Formula, Symmetry, System, Functional, Result
LaCrSeO6, P-31c, -, ML-r²SCAN+U, "predicted direct band gap deformation potential ∂E_g,dir/∂ln V -2.04 eV"
RbAuBr4, P-1, -, ML-r²SCAN+rVV10, single-crystal elastic constant C66 4.7 GPa
La2CoAuB, P4/mmm, -, ML-DFT-r2SCAN, interband part of Im ε(ω) at a photon energy of 1 eV 29.9
Tl2SnSbAsO8, Cmc21, -, ML-r²SCAN + spin-orbit coupling, spin-splitting coefficient α_VB 0.0947 eV Å
Sc3AuAl2, P4/mmm, -, ML-DFT-r2SCAN, fraction of daylight transmitted by a 10-nm-thick film 23.2 %
BaGa2Se4, Fddd, -, ML-DFT-r2SCAN, binding energy of the hole polaron 43 meV
YBi2O4Cl, P4/mmm, for T = 300 K, ML-DFT-r2SCAN, polycrystalline lattice thermal conductivity (100 nm grain size) 5.1 W/mK
Ti6IrSn2, C2, -, ML-DFT-PBEsol, net spin moment 0.000 μB per atom